Estimated by a model fitted to DFT

Crystal	Functional	Remark	Work of separation W_sep [J/m2]
P6_3/mmc PdTe (0001) deposited on I4/mmm Ba2ZrS4 (001)	surrogate r2SCAN+rVV10	this method failed a lab check: work of separation	0.91
P6_3/mmc Os (10-11) deposited on Pm-3m TiRe (100)	surrogate r2SCAN+rVV10	-	6.16
Pm-3m YMg (100) deposited on P6_3/mmc Ta3AlC2 (0001)	surrogate r2SCAN+rVV10	-	3.11
Fm-3m Ni (110) deposited on Pm-3m TaIr3 (110)	surrogate r2SCAN+rVV10	-	4.23
P-62m TaN(10-10) on Pm-3m SrTl(111)	surrogate r2SCAN+rVV10	-	2.8
W (110) deposited on V-terminated V3Si (111)	surrogate r2SCAN+rVV10	this method has passed no lab check, and failed one on pairs that react	5.07
Pm-3n Nb3Au (110) deposited on Fm-3m CoSi2 (110)	surrogate r2SCAN+rVV10	-	4.15
P31c Si3N4 (10-10) deposited on Pnma GdScO3 (100)	surrogate r2SCAN+rVV10	-	3.26
Cmcm Sr2Ta2O7 (010) deposited on Fm-3m AgBr (100)	surrogate r2SCAN+rVV10	-	0.5
P6_3/mmc Ho (10-11) deposited on P6_3/mmc Tm (10-10)	surrogate r2SCAN+rVV10	-	2.22
Cmcm CaAg(001) on Fd-3m Ti2C(100)	surrogate r2SCAN+rVV10	-	1.81
Im-3m Ta (110) deposited on P4/mmm CuAu (101)	surrogate r2SCAN+rVV10	-	3.94
P4/nmm ZrSiSe (001) deposited on Pm-3m BaSnO3 (100)	surrogate r2SCAN+rVV10	this method failed a lab check: work of separation	0.43
Pm-3m TiTc(111) on P63/mcm Ti5Si3(0001)	surrogate r2SCAN+rVV10	-	5.43
Pm-3n Nb3Sn(110) on P63/mmc MoTe2(0001)	surrogate r2SCAN+rVV10	this method failed a lab check: work of separation	1.39
Sr(001) on N-ended Ti3AlN(001) (antiperovskite structure)	surrogate r2SCAN+rVV10	this method has passed no lab check, and failed one on pairs that react	1.11
P4/mbm RbAlF4(001) on I4/mmm CsAuCl3(001)	surrogate r2SCAN+rVV10	-	0.19
Pm-3n V3Sn (111) deposited on R-3m CsICl2 (01-12)	surrogate r2SCAN+rVV10	this method failed a lab check: work of separation	2.45
P63/mmc AlTi4N3(0001) on P63/mmc Pt2B(0001)	surrogate r2SCAN+rVV10	-	6.07
Pm-3m ZrRu (110) deposited on I4/mmm Ca4As2O (101)	surrogate r2SCAN+rVV10	this method failed a lab check: work of separation	1.71
Pm-3m BaZrO3 (100) deposited on P4/nmm CaHBr (001)	surrogate r2SCAN+rVV10	-	0.29
Pnnm FeAs2(001) on Pmc21 AlInN2(100) [wurtzite (11-20)]	surrogate r2SCAN+rVV10	-	2.17
I4_1/amd ScPO4 (110) deposited on R-3c Ga2O3 (01-12)	surrogate r2SCAN+rVV10	-	0.82
Fd-3m ZrW2 (110) deposited on Fm-3m BaS (100)	surrogate r2SCAN+rVV10	this method failed a lab check: work of separation	1.68